# ML estimates for materials that may not exist (not calculations)

At the ML-r2SCAN with hybrid band edges level, a-Zn0.6Al0.4O0.73N0.31/GaN (remark: a learned potential made the glass; this method failed a lab check) shows a CBO (insulator − the semiconductor) of 0.34 eV.
At the ML-r2SCAN with hybrid band edges level, a-Ho2O3/Si3Ge (remark: a learned potential made the glass; this method failed a lab check; 4f levels left out) shows a CBO (insulator − the semiconductor) of 1.75 eV.
At the ML-r2SCAN with hybrid band edges level, amorphous Ga0.9B0.1O1.5 on GaN (remark: a learned potential made the glass; this method failed a lab check) shows a CBO (insulator − the semiconductor) of 0.65 eV.
According to ML-r2SCAN with hybrid band edges, a-Si0.6Mg0.4O1.16N0.29/4H-SiC (remark: a learned potential made the glass; this method failed a lab check) has a CBO (insulator − the semiconductor) of 1.79 eV.
According to ML-r2SCAN with hybrid band edges, a-Al0.6Hf0.4N1.13/4H-SiC (remark: a learned potential made the glass; this method failed a lab check) has a CBO (insulator − the semiconductor) of -0.06 eV.
At the ML-r2SCAN with hybrid band edges level, amorphous Y0.7Si0.3O1.41N0.16 on 4H-SiC (remark: a learned potential made the glass; this method failed a lab check) shows a CBO (insulator − the semiconductor) of 0.93 eV.
At the ML-r2SCAN with hybrid band edges level, amorphous Sr0.7B0.3O0.99N0.11 on GaN (remark: a learned potential made the glass; this method failed a lab check) shows a CBO (insulator − the semiconductor) of 1.49 eV.
At the ML-r2SCAN with hybrid band edges level, a-Ba0.7Nd0.3O1.15/4H-SiC (remark: a learned potential made the glass; this method failed a lab check; 4f levels left out) shows a CBO (insulator − the semiconductor) of -0.46 eV.
At the ML-r2SCAN with hybrid band edges level, a-Hf0.6Lu0.4O1.8/4H-SiC (remark: a learned potential made the glass; this method failed a lab check) shows a CBO (insulator − the semiconductor) of 0.65 eV.
According to ML-r2SCAN with hybrid band edges, a-Ca0.6P0.4O1.6/single-layer MoSe2 (remark: a learned potential made the glass; this method failed a lab check) has a CBO (insulator − the semiconductor) of 3.32 eV.
According to ML-r2SCAN with hybrid band edges, a-Sm0.9Al0.1O1.09N0.27/Ge (remark: a learned potential made the glass; this method failed a lab check; 4f levels left out) has a CBO (insulator − the semiconductor) of 1.92 eV.
At the ML-r2SCAN with hybrid band edges level, a-Ti0.9Al0.1O1.95/InP (remark: a learned potential made the glass; this method failed a lab check) shows a CBO (insulator − the semiconductor) of 1.27 eV.
At the ML-r2SCAN with hybrid band edges level, a-Si0.6Ge0.4O2/Si3Ge (remark: a learned potential made the glass; this method failed a lab check) shows a CBO (insulator − the semiconductor) of 2.24 eV.
At the ML-r2SCAN with hybrid band edges level, a-Ho2Si2O7/GaN (remark: a learned potential made the glass; this method failed a lab check; 4f levels left out) shows a CBO (insulator − the semiconductor) of 2.79 eV.
According to ML-r2SCAN with hybrid band edges, a-Pr0.7Tm0.3O1.5/4H-SiC (remark: a learned potential made the glass; this method failed a lab check; 4f levels left out) has a CBO (insulator − the semiconductor) of -0.15 eV.
According to ML-r2SCAN with hybrid band edges, a-Hf0.6Y0.4O1.8/InP (remark: a learned potential made the glass; this method failed a lab check) has a CBO (insulator − the semiconductor) of 2.62 eV.